Estimates, from a fitted model

Columns: ML-estimated Knoop hardness [GPa]; ML-estimated maximum zone-centre phonon frequency [cm⁻¹]
rhombohedral La0.74Ho0.26 (R-3m) 0.500 126
Ta0.53Mn2.47 (P63/mmc) 8.7 333
Mg0.99Te0.01 0.51 269
cubic HfFeCo (Fm-3m) 9.0 293
FeTeAs 6.3 330
EuGdKO3 4.96 443
YVGe4 5.6 288
ErRhB4 18.0 933
LuO6 2.83 1366
EuNiPb 2.29 168
MnNiRh 2.81 253
orthorhombic Nd2ZrO5 (Pnma) 8.7 701
cubic Pd2.8Au0.2Pb (Pm-3m) 2.47 198